Machine-learning estimates, not calculations

Calculations on Zr$_\text{i}$ diffusion in C [No. 227] (diamond-cubic, q=+4) with ML-predicted r2SCAN yield a migration barrier of 2.54 eV.

Calculations on the Cl$_\text{Te}$-Ni$_\text{i}$ complex in zinc-blende ZnTe with estimated HSE06 yield a binding energy (positive if they attract) (between neutral defects) of 0.42 eV.

With ML-HSE06, we obtain for the Fe$_\text{Ga}$-In$_\text{Ga}$ complex in zinc-blende GaAs a binding energy (positive if they attract) (between neutral defects) of 0.04 eV.

With estimated HSE06, we obtain for the As$_\text{O}$-Zn$_\text{Ga}$ complex in beta-Ga$_{2}$O$_{3}$ a binding energy (positive if they attract) (Fermi level at the host's own trapped hole's level) of 3.12 eV.

Calculations on Sn on Mg's site next to interstitial N in MgO [Fm-3m] with ML-predicted HSE06 (remark: shallow levels aren't counted) yield a transition level above valence band (+2/+1) of 1.79 eV.

Calculations on the V$_\text{O}$-Cu$_\text{i}$ complex in α-quartz SiO$_{2}$ with ML-estimated HSE06 (remark: shallow levels aren't counted) yield a transition level above valence band (+1/0) of 5.53 eV.

With ML-HSE06, we obtain for the B$_\text{Sc}$-Si$_\text{Sc}$ complex in bixbyite Sc$_{2}$O$_{3}$ (remark: shallow levels aren't counted) a transition level above valence band (+3/+2) of 0.27 eV.

With ML-HSE06, we obtain for Ag on Mo's site next to Re on Mo's site in 2H-MoS2 [P63/mmc] a binding energy (positive if they attract) (Fermi level at the valence band's top) of 0.17 eV.

With ML-estimated HSE06, we obtain for the Li$_\text{Al}$-W$_\text{Al}$ complex in alpha-Al$_{2}$O$_{3}$ a binding energy (positive if they attract) (Li_Al(-2) + W_Al(0) → Li_Al–W_Al(-2)) of 0.18 eV.

With ML-estimated HSE06, we obtain for the As$_\text{O}$-W$_\text{Hf}$ complex in monoclinic HfO$_{2}$ (remark: shallow levels aren't counted) a transition level above valence band (+7/+5) of 1.31 eV.

Calculations on Mo migration by the interstitial mechanism in GeO2 [P3121] (α-quartz, charge 0) with surrogate HSE06 yield a migration barrier of 1.46 eV.

With ML-predicted HSE06, we obtain for the As$_\text{Ga}$-O$_\text{In}$ complex in indium gallium zinc oxide InGaZnO$_{4}$ [No. 10] (ordered alloy) a binding energy (positive if they attract) (As_Ga(+2) + O_In(-1) → As_Ga–O_In(+1)) of 1.07 eV.

With ML-estimated HSE06, we obtain for the In$_\text{Ga}$-Sr$_\text{Ga}$ complex in wurtzite GaN [No. 186] a binding energy (positive if they attract) (In_Ga(0) + Sr_Ga(0) → In_Ga–Sr_Ga(0)) of -0.02 eV.

With ML-estimated HSE06, we obtain for interstitial C next to interstitial Ni in cubic Y2O3 [Ia-3] a binding energy (positive if they attract) (C_i(0) + Ni_i(0) → C_i–Ni_i(0)) of 0.89 eV.

With surrogate HSE06, we obtain for the Al$_\text{C}$-N$_\text{i}$ complex in 4H-SiC [No. 186] (remark: shallow levels aren't counted) a transition level below conduction band (+3/+2) of 3.08 eV.

Calculations on Ge migration by the interstitial mechanism in TiO2 [I41/amd] (anatase, charge 0) with ML-r2SCAN yield a migration barrier of 0.94 eV.

Calculations on Ga migration by the interstitial mechanism in ZnS [F-43m] (zinc-blende, charge +1) with ML-predicted r2SCAN yield a migration barrier of 0.97 eV.

Calculations on the Ga$_\text{Be}$-Si$_\text{O}$ complex in wurtzite BeO [No. 186] with ML-estimated HSE06 yield a binding energy (positive if they attract) (Ga_Be(+1) + Si_O(-2) → Ga_Be–Si_O(-1)) of 3.25 eV.

Calculations on the K$_\text{i}$-Mn$_\text{i}$ complex in c-Si with estimated HSE06 yield a binding energy (positive if they attract) (Fermi level at the valence band's top) of -0.4 eV.

With ML-estimated r2SCAN, we obtain for As migration by the interstitial mechanism in WS2 [P63/mmc] (bulk 2H, charge +3) a migration barrier of 1.36 eV.

Calculations on Ga on Hf's site next to interstitial H in HfZrO4 [Pc] (an ordered alloy) with estimated HSE06 (remark: shallow levels aren't counted) yield a transition level above valence band (+1/0) of 0.55 eV.

With surrogate HSE06, we obtain for the Zn$_\text{Si}$-O$_\text{i}$ complex in β-Si$_{3}$N$_{4}$ a binding energy (positive if they attract) (Zn_Si(0) + O_i(0) → Zn_Si–O_i(0)) of 0.91 eV.

With ML-estimated HSE06, we obtain for the Mg$_\text{Al}$-Si$_\text{N}$ complex in wurtzite AlN [No. 186] a binding energy (positive if they attract) (Mg_Al(0) + Si_N(+5) → Mg_Al–Si_N(+5)) of 3.3 eV.

With estimated HSE06, we obtain for the Zn$_\text{W}$-K$_\text{i}$ complex in 2H-WSe$_{2}$ (remark: shallow levels aren't counted) a transition level above valence band (+1/0) of 0.06 eV.